Within an ML model of a dielectric-dependent hybrid+SOC, the Ba$_{0.5}$Sr$_{0.5}$Hf$_{0.25}$Sn$_{0.75}$O$_{3}$/BiScO$_{3}$ heterojunction, strained to KTaO$_{3}$ (001) (remark: this method failed a lab check) is found to have a CBM of the second layer relative to the first layer of -0.17 eV.